A machine-learned model estimated all of the following values to approximate the stated functional; they are not calculations or measurements. Some random noise has been added.

Within estimated r2SCAN, the dopant segregation energy (positive if the dopant prefers the semiconductor interior to every interface site) for the F_i defect at the interface of RhSi on Si(110) (remark: an idealized interface) comes to -1.8 eV.
Result for Pt(001) deposited over S at a dose of 8.8e14 cm^-2 on Y2Si2O7(110) (thortveitite structure) (remark: this method failed a lab check: a work of adhesion's change between two substrates), estimated r2SCAN+rVV10 level, relaxed separation energy per unit area: 0.5 J/m².
Entry for the Nb(110)/BaO-ended cubic perovskite-type BaTiO3(001) interface with a sheet density of 9.5e14 Cl atoms per cm² (remark: this method failed a lab check: a work of adhesion's change between two substrates): estimated r2SCAN+rVV10 impurity-modified work of separation = 0.7 J/m2.
For one Sc atom in an interstitial position bound to a vacant site bordered by one Ge in substitutional positions in silicon (remark: all defects neutral), we find the estimated HSE06 stepwise interstitial binding energy to be 3.2 eV.
In the case of an interstitial Mo atom at an interface site in the Cr/Si(111) stack (remark: an idealized interface), the segregation energy from estimated r2SCAN is -3.3 eV.
The neutral-state binding energy obtained with estimated HSE06 for the centre in wurtzite GaN resulting from the capture of one W atom in an interstitial position by the N vacancy is 3.4 eV.
For Pd(111) in contact with Ti-ended aluminium diboride-type TiB2(0001) across an interface containing an amount of Ti equivalent to 1/3 ML (remark: this method has passed no lab check, and failed one on pairs that react), the relaxed work of separation (impurity left on the energetically preferred surface) at the estimated r2SCAN+rVV10 level of theory is 3.9 J/m².
The estimated HSE06 number for the binding energy (neutral pair relative to its separate neutral parts, positive if bound) of the 1NN complex of Ba on the Si sublattice with an extra B atom between lattice sites in SiGe is 2.48 eV.
According to estimated HSE06, the pair binding energy (energy of the isolated neutral defects minus that of the neutral pair) for substitutional Co in the first coordination shell of the Au_i defect in silicon equals 1.9 eV.
The estimated r2SCAN functional places the energy of segregation (dopant at the optimal interface site minus dopant in the semiconductor) for the TaCr2/Si(111) heterointerface hosting one Ge atom in place of a host Si atom (remark: an idealized interface) at about -0.2 eV.
The association energy (energy released on pairing, with all species neutral) that estimated HSE06 assigns to the first-neighbour pair formed by an interstitial N atom and Sc substituting for Ge in SiGe, ordered as zinc blende (the real alloy is random) is about 2.4 eV.
Estimated HSE06 predicts the total binding energy for a vacancy with two Mg and two N on neighbouring lattice sites in silicon (remark: all defects neutral) to be 7.2 eV.
Estimated HSE06 neutral-state binding energy for vanadium substituting for Si paired with the Ba-on-Si substitution at nearest-neighbour distance in SiGe, ordered as zinc blende (the real alloy is random): 1.38 eV.
Estimated HSE06 | a single Zn interstitial in the first coordination shell of a substitutional Ti atom in Ge (Fd-3m) | neutral-pair binding energy (positive when the pair is more stable than its separate neutral parts) | 0.97 eV
